Neural-network predictions for known or invented materials:

Calculations on SrHf0.75Ti0.25O3/BaZrO3 on BiInO3(001) with an ML model of a dielectric-dependent hybrid + SOC (remark: this method failed a lab check) yield a CBO (second layer − the first layer) of 0.37 eV.

With an ML model of a dielectric-dependent hybrid + SOC, we obtain for the interface of β-Al1.25Ga0.75O3 with β-Al1.25In0.5Ga0.25O3, (001) orientation, at the in-plane lattice constant of β-Al1.25Ga0.75O3 (remark: this method failed a lab check) a CBO (second layer − the first layer) of -0.87 eV.

Calculations on the interface of SrZr0.5Ti0.5O3 with SrZrO3, (001) orientation, at the in-plane lattice constant of KNb0.25Sb0.75O3 with an ML model of a dielectric-dependent hybrid + SOC (remark: this method failed a lab check) yield a CBO (second layer − the first layer) of 0.98 eV.

With an ML model of a dielectric-dependent hybrid + SOC, we obtain for β-Al0.5Ga1.5O3/β-Al0.75In0.25GaO3 on β-Al0.75In0.5Ga0.75O3(−201) (remark: this method failed a lab check) a CBO (second layer − the first layer) of 0.23 eV.

Calculations on the interface of Y0.5Bi0.5Al0.5Lu0.5O3 with CaZr0.75Sn0.25O3, (001) orientation, at the in-plane lattice constant of Sr0.5Ca0.5SnO3 with an ML model of a dielectric-dependent hybrid + SOC (remark: this method failed a lab check) yield a CBO (second layer − the first layer) of 0.89 eV.

Calculations on the interface of KTa0.25Nb0.75O3 with SrHf0.25Sn0.75O3, (001) orientation, at the in-plane lattice constant of BaHf0.5Ge0.5O3 with an ML model of a dielectric-dependent hybrid + SOC (remark: this method failed a lab check) yield a CBO (second layer − the first layer) of 1.68 eV.

Calculations on the interface of β-Al0.5In0.25Ga1.25O3 with β-Al1.25Ga0.75O3, (010) orientation, at the in-plane lattice constant of β-In2O3 with an ML model of a dielectric-dependent hybrid + SOC (remark: this method failed a lab check) yield a CBO (second layer − the first layer) of 0.80 eV.

Calculations on the interface of Sr0.5Pb0.5SnO3 with LaScO3, (001) orientation, at the in-plane lattice constant of SrZr0.25Hf0.75O3 with an ML model of a dielectric-dependent hybrid + SOC (remark: this method failed a lab check) yield a CBO (second layer − the first layer) of 2.51 eV.

Calculations on β-In0.5Ga1.5O3/β-In0.25Ga1.75O3 on β-Al1.5In0.5O3(010) with an ML model of a dielectric-dependent hybrid + SOC (remark: this method failed a lab check) yield a CBO (second layer − the first layer) of 0.26 eV.

With an ML model of a dielectric-dependent hybrid + SOC, we obtain for SrHf0.5Ti0.5O3/LaScO3 on BaTiO3(001) (remark: this method failed a lab check) a CBO (second layer − the first layer) of 1.67 eV.

With an ML model of a dielectric-dependent hybrid + SOC, we obtain for the interface of SrZr0.25Hf0.75O3 with Ba0.5Sr0.5Hf0.25Ti0.75O3, (001) orientation, at the in-plane lattice constant of BaHf0.25Ti0.75O3 (remark: this method failed a lab check) a CBO (second layer − the first layer) of -2.10 eV.

With an ML model of a dielectric-dependent hybrid + SOC, we obtain for the interface of SrHfO3 with SrSnO3, (001) orientation, at the in-plane lattice constant of BaSnO3 (remark: this method failed a lab check) a CBO (second layer − the first layer) of -2.51 eV.